ML estimates (not first-principles results):

Calculations on SbB2CO6 [P-1] with ML-DFT-r2SCAN yield an electron polaron binding energy of 286 meV.
Calculations on Ca15Si2Pb15O34 [Pmm2] with ML-r2SCAN+rVV10 and r2SCAN yield an electron polaron binding energy of 97 meV.
With ML-DFT-r2SCAN, we obtain for CrWO6 [R-3] an electron polaron binding energy of 146 meV.
With ML-DFT-r2SCAN, we obtain for Ba5Ge2N6 [C2/c] an electron polaron binding energy of 63 meV.
With ML-r2SCAN+rVV10 and r2SCAN, we obtain for AlGaZnTe4 [I-4] an electron polaron binding energy of 11 meV.
With ML-DFT-r2SCAN, we obtain for LiGaCoSe2S [Pna21] an electron polaron binding energy of 64 meV.
With ML-r2SCAN+rVV10 and r2SCAN, we obtain for Sr3O6S [P21/m] an electron polaron binding energy of 163 meV.
Calculations on RuZr7SrO17 [P43212] with ML-DFT-r2SCAN yield an electron polaron binding energy of 268 meV.
With ML-r2SCAN+rVV10 and r2SCAN, we obtain for KThSiSe4 [P21] an electron polaron binding energy of 68 meV.
Calculations on CsInH4 [Pnma] with ML-DFT-r2SCAN yield an electron polaron binding energy of 153 meV.
With ML-DFT-r2SCAN, we obtain for Fe3Co3C2O5 [P-1] an electron polaron binding energy of 102 meV.
Calculations on copper zirconate [P21/c] with ML-DFT-r2SCAN yield an electron polaron binding energy of 191 meV.
With ML-r2SCAN+rVV10 and r2SCAN, we obtain for Ga4SnSe7 [Pmn21] an electron polaron binding energy of 23 meV.
With ML-DFT-r2SCAN, we obtain for RaHfGe2O7 [C2] an electron polaron binding energy of 125 meV.
With ML-DFT-r2SCAN, we obtain for Ta2Ge3S8 [Pbam] an electron polaron binding energy of 19 meV.
Calculations on C2H6N4O4PRb [Fdd2] with ML-r2SCAN+rVV10 and r2SCAN yield an electron polaron binding energy of 319 meV.